These calculated values have been blurred a little, so none is exact.

Estimated valence band offset E$_{v}$(LaP) − E$_{v}$(YPtSb) for cubic LaP(100) deposited on half-Heusler YPtSb(100) (approximate r2SCAN+rVV10 with HSE06 band edges): -1.22 eV.
Our approximate HSE06 estimate of the metastable charge-state transition level (0/1-) under the CBM for the H$_{i}$-Hf$_{Zr}$ complex in monoclinic ZrO$_{2}$ (P2$_{1}$/c) is about 2.1 eV.
Based on approximate HSE06, the binding energy E$_{b}$ (neutral pair from neutral constituents, positive = bound) for C on N's site next to interstitial H in BN (F-43m) is estimated at about 5.03 eV.
With the approximate r²SCAN functional, the E$_{seg}$,min for lead in molybdenum at 650 K works out to about -1.78 eV.
The approximate r²SCAN prediction for the E(impurity at interface) − E(impurity in bulk Si) of interstitial sodium at the interface of Si$_{0.75}$Ge$_{0.25}$ grown on (110)-oriented silicon (0.6×10¹⁴ atoms/cm²) (remark: the alloy is an ordered stand-in) is about -0.16 eV.
[approximate HSE06] The charge-state transition level (1-/2-) referenced to the VBM for the V$_{W}$-Mo$_{W}$ complex in tungstenite (WS$_{2}$) (P6$_{3}$/mmc) is about 0.89 eV.
The table lists the approximate r²SCAN E$_{a}$ for diffusion for Zr migration by the vacancy mechanism in Cu (Fm-3m, fcc, on Cu's site, paired with a vacancy of Cu) as about 2.12 eV.
The value we adopt for the approximate HSE06 migration barrier in the (0 0 1) plane of migration of the In interstitial in rhombohedral LiTaO$_{3}$ (3+ charge state) is about 3.76 eV.
Using approximate HSE06, we find that the E(impurity in Si$_{0.75}$Ge$_{0.25}$) − E(impurity in Si) for zinc substituted for germanium or silicon at the interface of Si$_{0.75}$Ge$_{0.25}$ grown on Si(001) (1.69×10¹⁴ atoms/cm²) (remark: the alloy is an ordered stand-in) is about -0.50 eV.
System: Mg substituting for Ga or In at the In$_{0.5}$Ga$_{0.5}$As/InP(001) interface (1.43×10¹⁴ atoms/cm²); functional: approximate HSE06; dopant energy in bulk In$_{0.5}$Ga$_{0.5}$As relative to bulk InP: about -0.26 eV.
